Surrogate-model predictions

Re occupying one Hf site adjacent to S occupying one O site in HfO2 [Pca21] was studied in ML-predicted HSE06, where its binding energy of the complex formed via Re_Hf(0) + S_O(0) → Re_Hf–S_O(0) equals 0.76 eV.
Li on Ga's site next to interstitial Cl in wurtzite GaN was studied in surrogate HSE06, where its binding energy of the 0 complex equals 2.18 eV.
Within ML-estimated HSE06, a N_i interstitial beside substitutional Sn on the Zr sublattice in monoclinic ZrO2 [P21/c] is found to have an association energy for Sn_Zr(0) + N_i(-2) → Sn_Zr–N_i(-2) of 0.25 eV.
Substitutional Si on the Al site immediately neighbouring Na substituting for Al in alpha-Al2O3 [R-3c] was studied in ML-estimated HSE06, where its energy gain upon Na_Al(0) + Si_Al(+1) → Na_Al–Si_Al(+1) equals 0.53 eV.